Machine-learning estimates

Crystal & Symmetry & System & Method & ΔE for site exchange of a nearby atom pair [eV] \\
\hline
NdHgSn & P63mc & Hg and Sn on each other's sites, charge: 0 & ML-r²SCAN & 0.64 \\